Read every value below as a machine-learned estimate of what the stated method would give, not as a calculation or measurement. Some random noise has been added.

Method: surrogate hybrid DFT (HSE06); property: binding energy for neutral defects (> 0 is attractive); structure: the (Fe_{i} + C_{O}) complex in bromellite (BeO); value: 6.3 eV.
System: a Ti–Sb defect pair (Ti_i–Sb_S) in 2H-MoS2 (P6_3/mmc); functional: surrogate hybrid DFT (HSE06); binding energy (positive if they attract) (between neutral defects): about 0.8 eV.
With surrogate hybrid DFT (HSE06), the neutral-state binding energy for a complex of an extra N atom on the monolayer and the As-on-Se substitution at nearest-neighbour separation in monolayer molybdenum diselenide is 1.5 eV.
For the binding energy (positive if they attract) (between neutral defects) for a Co interstitial paired with an In substitutional on W ($\mathrm{Co_{i}}$–$\mathrm{In_{W}}$) in 2H-tungsten disulphide, the surrogate hybrid DFT (HSE06) value is about 1.0 eV.
Here the association energy for neutral defects (positive = bound) for the As<sub>N</sub>-S<sub>N</sub> complex in hexagonal BN is given by surrogate hybrid DFT (HSE06) as 1.15 eV.
Note that the surrogate hybrid DFT (HSE06) pairing energy for neutral defects (> 0 is attractive) for a defect pair of a substitutional Ru impurity at the In site and an In vacancy in ZB indium(III) phosphide is 0.3 eV.
The pair binding energy (neutral pair from neutral constituents, positive if bound) that surrogate hybrid DFT (HSE06) assigns to a complex of B substituting for La and Pt substituting for La in hexagonal lanthanum oxide is about -0.2 eV.
